Surrogate-model predictions

When CuZn(110) on Mo-ended MoB2(0001) (rhombohedral MoB2 structure) is calculated with surrogate r²SCAN+rVV10 (remark: this method has passed no lab check, and failed one on pairs that react), the work of separation is 3.9 J/m².
When P42/mnm CrO2(100) on Pbcn MgTe2O5(001) is calculated with surrogate r²SCAN+rVV10 (remark: this method failed a lab check: work of separation), the work of separation is 0.6 J/m².
We ran surrogate r²SCAN+rVV10 on trigonal Hf₂N₂S(0001) with a cubic BeS(111)B overlayer and found that its work of separation is 1.3 J/m².
When hexagonal ZnS(101̄0) [4H polytype] with a rhombohedral GeSb₂Te₄(0001) overlayer is calculated with surrogate r²SCAN+rVV10, the work of separation is 0.3 J/m².
When B2 TiRe(100) with a tetragonal NbP(001) overlayer is calculated with surrogate r²SCAN+rVV10, the work of separation is 4.9 J/m².
We ran surrogate r²SCAN+rVV10 on tetragonal Ba₃In₂O₆(001) with an orthorhombic RuSb₂(101) overlayer and found that its work of separation is 0.9 J/m².
When I4/mmm In(101) on R-3c NaNO3(10-11) is calculated with surrogate r²SCAN+rVV10 (remark: this method failed a lab check: work of separation), the work of separation is 0.3 J/m².
When cubic Fe₄N(110) with a fcc Th(111) overlayer is calculated with surrogate r²SCAN+rVV10, the work of separation is 3.5 J/m².
When hexagonal V₂AlC(0001) with a B2 VTc(111) overlayer is calculated with surrogate r²SCAN+rVV10, the work of separation is 5 J/m².
When delafossite PtCoO₂(011̄2) with a cubic YMg(111) overlayer is calculated with surrogate r²SCAN+rVV10, the work of separation is 3.2 J/m².
We ran surrogate r²SCAN+rVV10 on rhombohedral KDyS₂(101̄4) with an orthorhombic Hf₃AlN(021) overlayer (remark: this method failed a lab check: work of separation) and found that its work of separation is 1.5 J/m².
We ran surrogate r²SCAN+rVV10 on tetragonal CuMnAs(001) with an orthorhombic NiSi(001) overlayer and found that its work of separation is 3.1 J/m².
When tetragonal SnO(001) with a cubic TbHg(111) overlayer is calculated with surrogate r²SCAN+rVV10 (remark: this method failed a lab check: work of separation), the work of separation is 1.3 J/m².
When fcc Cu(100) with a cubic ZrB₁₂(110) overlayer is calculated with surrogate r²SCAN+rVV10, the work of separation is 3.7 J/m².
We ran surrogate r²SCAN+rVV10 on rock-salt PaN(100) with a hexagonal Nb₃Se₄(112̄0) overlayer and found that its work of separation is 1.5 J/m².
When orthorhombic Sb₂Se₃(101) with a cubic ZrIr₃(110) overlayer is calculated with surrogate r²SCAN+rVV10 (remark: this method failed a lab check: work of separation), the work of separation is 2.9 J/m².
When rutile IrO₂(101) with a kagome CoSn(0001) overlayer is calculated with surrogate r²SCAN+rVV10, the work of separation is 3 J/m².
We ran surrogate r²SCAN+rVV10 on Fm-3m Th(100) on P-1 HfZrO4(001) [baddeleyite (001)] (remark: this method failed a lab check: work of separation) and found that its work of separation is 2.4 J/m².
When tetragonal Ir₃Si(110) with a tetragonal TaAs(001) overlayer is calculated with surrogate r²SCAN+rVV10, the work of separation is 6.2 J/m².
When P-421m BaSe3(001) on Pna21 MgSiN2(010) is calculated with surrogate r²SCAN+rVV10, the work of separation is 0.8 J/m².
We ran surrogate r²SCAN+rVV10 on P6/mmm YbSi2(10-11) on Cmc21 Rb2S3(100) (remark: this method failed a lab check: work of separation) and found that its work of separation is 0.9 J/m².
We ran surrogate r²SCAN+rVV10 on TiO₂(101) [P4₂/mnm] with a MAX-phase Ti₂AlN(0001) overlayer (remark: this method failed a lab check: work of separation) and found that its work of separation is 3.6 J/m².
We ran surrogate r²SCAN+rVV10 on tetragonal MoO₂(100) with a L12 NbIr₃(111) overlayer and found that its work of separation is 2.4 J/m².
When orthorhombic ScAlN₂(100) [wurtzite (11-20)] with a hexagonal Na₃P(101̄0) overlayer is calculated with surrogate r²SCAN+rVV10, the work of separation is 0.8 J/m².